Rough figures, taken from calculations and perturbed at random.

For the electron barrier for AlGaSb2(001) contacted by WB (remark: this method failed its lab check), the approximate r²SCAN with HSE06 band edges value is about 0.5 eV.
Estimated electron barrier for a TaC(100) contact to ML WSSe (Se side down) (remark: this method failed a lab check: a barrier's change between two contacts, against spectra) (approximate r²SCAN+rVV10 with HSE06 band edges): 0.4 eV.
With exchange and correlation described by approximate r²SCAN with HSE06 band edges, the electron barrier for Si(100) contacted by Ni2Si, with P segregation (remark: this method failed its lab check) is 0.50 eV.
In the approximate r²SCAN with HSE06 band edges description of Ni2B on Ga2AsP(110) (remark: this method failed its lab check), the electron barrier is 0.9 eV.
In approximate r²SCAN with HSE06 band edges, the electron barrier associated with AlGaN2(0001) contacted by Pt3Si (remark: this method failed its lab check) is about 2.23 eV.
As for a P4_2/mnm IrO2(100)/P-3m1 Ho2O2Se(01-11) stack (remark: this method failed a lab check: a barrier's change between two metals on one substrate; 4f levels left out), the electron barrier with approximate r²SCAN+rVV10 with HSE06 band edges comes out at about 2.50 eV.
For the electron barrier of a P4_2/mnm RuO2(110)/I-42m Cu2CdGeTe4(001) stack (remark: this method failed a lab check: a barrier's change between two metals on one substrate), approximate r²SCAN+rVV10 with HSE06 band edges yields 0.37 eV.
Density functional theory with approximate r²SCAN with HSE06 band edges puts the electron barrier for ZnSe(001) contacted by CaGe (remark: this method failed its lab check) at 0.19 eV.
The approximate r²SCAN+rVV10 with HSE06 band edges value of the electron barrier for AlN(11−20) covered by Co(0001) is 2.99 eV.
System: Cu3Au(111) on TiO2(100) (rutile structure); functional: approximate r²SCAN+rVV10 with HSE06 band edges; electron barrier: about 0.07 eV.
In approximate r²SCAN+rVV10 with HSE06 band edges, the electron barrier associated with an Al(100) contact to ML GeSe (remark: this method failed a lab check: a barrier's change between two contacts, against spectra) is 0.79 eV.
Modelling I4/m Nb4N5(100) on C2/m Zn2V2O7(111) (remark: this method failed a lab check: a barrier's change between two metals on one substrate) with approximate r²SCAN+rVV10 with HSE06 band edges, one finds that the electron barrier is 0.44 eV.
Based on approximate r²SCAN+rVV10 with HSE06 band edges, the electron barrier for CaMoO4(112) covered by Sn(100) is estimated at 0.85 eV.
For rutile-structured SiO2(100) covered by Pt(001), the electron barrier expected from approximate r²SCAN+rVV10 with HSE06 band edges is 2.81 eV.
The table lists the approximate r²SCAN+rVV10 with HSE06 band edges electron barrier for Bi(0001) on GaN(11−20) (wurtzite structure) as about 1.19 eV.
We consider InAs(100) contacted by TaS2 (remark: this method failed its lab check), for which the approximate r²SCAN with HSE06 band edges electron barrier is 0.0 eV.
[approximate r²SCAN+rVV10 with HSE06 band edges] The electron barrier for P6/mmm TaB2(10-12) on Pm-3m PbTiO3(100) (remark: this method failed a lab check: a barrier's change between two metals on one substrate) is 0.2 eV.
Within the approximate r²SCAN with HSE06 band edges approximation, the electron barrier for CdZnTe2(110) contacted by RhSn (remark: this method failed its lab check) takes the value about 0.71 eV.
